Properties predicted by machine learning for possibly hypothetical materials (not first-principles results):

Ca18Mg7Zn3Bi28Rh2Au21 in P-4m2 by ML-r²SCAN -> unscreened plasma frequency 2.70 eV
bcc molybdenum, dilute solid solution of scandium by ML-r²SCAN -> solution energy referenced to the solute's elemental chemical potential -0.13 eV
amorphous silicon yttrium calcium oxynitride (Si0.77Y0.18Ca0.05O0.969N0.594) by ML-r²SCAN+rVV10 (remark: a learned potential made the glass) -> formation energy per atom -2.37 eV/atom
amorphous lutetium yttrium oxynitride (Lu0.86Y0.14O0.18N0.88) by ML-r²SCAN with HSE06's shift (remark: a learned potential made the glass; this method failed a lab check) -> predicted band gap energy by the Tauc method 2.73 eV
Sn in Co at 600 K by ML-r²SCAN -> ΔG_seg (bulk → GB) -0.65 eV
cubic Ag12Au18Fe5Mn5 in No. 221 by ML-GGA-PBEsol -> electrical resistivity at 300 K 13.1 uOhm cm
rhombohedral AlBi2CoO6 in No. 146 by ML-r²SCAN+U -> average electron effective mass 0.75 m_0
orthorhombic Mg14O27P2V4Zn in No. 47, at a temperature of 300 K by ML-r²SCAN+U -> phonon thermal conductivity of the isotopically pure crystal 9.8 W/(m K)
amorphous As37S25Se21Te17 by ML-r²SCAN (remark: a learned potential made the glass) -> static dielectric constant 13.1
tetragonal Ge9H2O20P2Zr in No. 110, oxygen vacancy hopping, ion charge: -2, path: the easiest by ML-HSE06 on a learned potential's paths -> migration barrier 0.80 eV
rhombohedral Be3CoTe4 in No. 166 by ML-r²SCAN -> r2SCAN high-frequency relative permittivity 10.1
tetragonal CaIr2TaTi in No. 119 by ML-r²SCAN -> bulk modulus B 152 GPa
InAs0.3125P0.6875/In0.3125Al0.6875As0.375Sb0.625 on GaSb(001) by ML-HSE06 + spin-orbit coupling (remark: this method failed a lab check) -> hole barrier from the first layer into the second layer -0.31 eV
monoclinic BaCa2Ga2 in No. 12, (10-1) surface by ML-BEEF-vdW, on RPBE's structures -> BEEF-vdW hydrogen adsorption energy E_ads -0.46 eV
ScSi/Ga2AsP(001) metal-semiconductor junction by ML-r²SCAN -> interface energy -0.30 J/m²
monoclinic BiCs7O3Te2 in No. 4 by ML-r²SCAN -> r2SCAN high-frequency relative permittivity 3.73